Estimates, from a fitted model

For each compound: ML-estimated bandgap [electron-volts]; ML-estimated static permittivity; ML-estimated formation enthalpy [eV/atom]
Rb2Sn2Cd3S8: 2.56 9.3 -0.86
Cs3PS4: 3.68 7.1 -1.27
Sr2Cu(FO)2: 2.13 10.6 -2.92
Ba3Sm3Ga6P5O17: 3.05 13.9 -2.63
KTaSe2O7: 4.52 19.8 -1.83
monoclinic Sr2V2ZnO8 (space group P2_1/c, #14): 3.27 10.3 -2.76
Ba5V4O15: 3.35 12.3 -3.03
Rb2SnHgS4: 2.69 9.6 -0.89
Rb2SnCl4Br2: 3.54 7.1 -1.64
Mg0.1Mn0.9Se: 2.80 11.6 -0.88
Co0.9Zn0.1Cl2: 3.82 5.4 -1.09
BiS1.12Se0.28F0.2: 0.70 117 -0.54
Na2Ti0.9Ru0.1O3: 2.37 12.3 -2.55
KTa4Fe10BO23: 2.02 20.4 -2.20
Zr1.674Hf0.186CuS4: 1.17 20.6 -1.52
Tl2Se3: 1.08 28.3 -0.23
Sn0.99Eu0.01Te: 0.23 165 -0.32
Li1.6ZnGeN0.4: 1.02 19.7 -0.34
EuTaO4: 4.40 18.4 -3.44
Sr1.84Mn0.16MgAs2: 1.31 15.3 -1.13
RbMg4As3: 1.46 12.7 -0.78
Ca0.8Ni0.2Ga2S4: 2.65 11.9 -1.23
cubic Be0.3Hg0.7Se (space group F-43m, #216): 0.88 18.5 -0.40
Mg0.36Fe0.64SiN2: 2.70 10.6 -1.05
Cs3Bi0.22Ce1.78I9: 2.55 7.5 -1.69
CeAgS0.05Se1.95: 1.43 18.4 -1.47
Ba2CrGe2S6O: 2.31 9.5 -1.47
MnS0.12Se1.88O5: 3.66 9.2 -1.29
Cs2IrCl4I2: 1.80 5.9 -1.27
TiTaTe6Al: 0.27 24.8 -0.58
Hg3Bi2Se1.8Te0.2Cl8: 2.98 21.3 -0.80
HBrO: 2.98 4.73 -0.33